Estimates, from a fitted model

Columns: ML-estimated melting point [K]; ML-estimated θ_D [kelvins]
CoCl2O6 | 488 274
Ho6In3Pt | 1639 213
Tm2Zr2O7 | 2527 513
Pt2FeSi | 1394 260
Ba4S7 | 1389 204
LuBe | 1568 297
HgBrF | 599 136
KSn2 | 804 178
Cs3PrBr6 | 1035 115
Cs2Sn3Te8Zn | 858 129
YSn | 1866 281
Y3Ru2Br15 | 755 137
PtFe2 | 1675 290
ClF (chlorine monofluoride) | 176 167
Na3Y2I9 | 821 124
C3Ti2Zr | 3249 820
InCl3 | 681 166
ZrAg2 | 1462 268
Gd0.25La0.75S1.01O0.015 | 2323 267
GaH9C3 | 293 268
K2Na3CN3 | 900 335
Cs3Sr2LaTeCl8 | 1129 167
Ho2As3Rh | 1789 276
Os3Pd7 | 1850 358
Ca4Hf3O10 | 2689 510
HfAg | 1689 259
HfAg2O3 | 1524 250
SbScS3 | 1211 261
Li2Mo2WS7 | 1322 332
Cs6Sm2TcBr16 | 925 120
TbFeS3 | 1477 308
Sr2.99Ca0.01As2O8 | 1844 389